Estimated by a model fitted to DFT

Compound & Theory & Remark & Work of separation [J/m²] \\
\hline
Fm-3m Mg2Si(110) on P21/c LaTaO4(100) & surrogate r2SCAN+rVV10 & - & 1 \\
MoN(10$\bar{1}$0) covered by Hf(0001) & surrogate r2SCAN+rVV10 & this method has passed no lab check, and failed one on pairs that react & 4.3 \\